In2Al5N4 in P3m1, (10-11) surface by an ML model of the study of adsorption in HSE06 (starting from r²SCAN's structures) → E_ads of CO (HSE06) -1.0 eV
TiSn (210) in No. 62 by ML-DFT-r2SCAN → r²SCAN ΔE_ads(F) -1.7 eV
MgBeO2 (100) in No. 33 by an ML model of the study of adsorption in HSE06+D4 (starting from r²SCAN's structures) → ΔE_F* (HSE06+D4) 0.6 eV
Rh2Pd3Au4Hg2Cd8 (010) in No. 65 by ML-RPBE → adsorption energy of atomic sulfur at the GGA-RPBE level 0.5 eV
Mo2SnP3 (112) in No. 71 by ML-RPBE → adsorption energy of atomic hydrogen at the GGA-RPBE level -0.3 eV
Fe3Pt (111) in No. 221 by ML-RPBE → adsorption energy of atomic sulfur at the GGA-RPBE level -1.8 eV
Y10Ta6IrPt6W5 (10-11) in No. 187 by ML-RPBE → *OOH adsorption energy ΔE from RPBE 1.5 eV
ZnRuSb4 (001) in No. 2 by ML-RPBE → adsorption energy of atomic hydrogen at the GGA-RPBE level 0.1 eV